These notes report only estimates from a machine-learned model of what the named methods would give, not calculations or measurements. Some random noise has been added.

Estimated r2SCAN predicts the segregation energy (dopant energy at the best interface site minus that inside the semiconductor) for one S atom in an interstitial position sitting between the Sc film and the Ge(110) surface (remark: an idealized interface) to be -3.62 eV.
In this work, the sequential binding energy (energy with which the preformed neutral cluster holds one further neutral interstitial) for interstitial Cr attached to the Sn3V complex in Ge at the estimated HSE06 level is 2.1 eV.
[estimated r2SCAN] The work of separation after relaxation for MgB-ended aluminium diboride-type MgB2(10-14) coated with Al(111), with C at 1/4 monolayer coverage at the boundary (remark: not checked against measurements) is about 2.1 J/m2.
Here the pair binding energy (neutral charge states, negative if unbound) for SiGe (F-43m) with a single Pt interstitial sitting right next to C on the Si sublattice is given by estimated HSE06 as 0.4 eV.
If estimated HSE06 is used for one Se atom in place of a host Ge atom in the first coordination shell of Mn occupying one Ge site in germanium, the resulting neutral-pair binding energy (positive when the pair is more stable than its separate neutral parts) is 2.08 eV.
The short answer is that the estimated r2SCAN minimum segregation energy (interface minus semiconductor interior, at the most favourable site) for As at a site normally held by Si at the interface between amorphous Tb2O3 and Si(001) (remark: an idealized interface; a learned potential made the glass) is -0.27 eV.
As for Nb (bcc) on SiGe(001) with a substitutional Mg atom at the interface (remark: an idealized interface), the dopant segregation energy (positive if the dopant prefers the semiconductor interior to every interface site) with estimated r2SCAN comes out at about -2.2 eV.
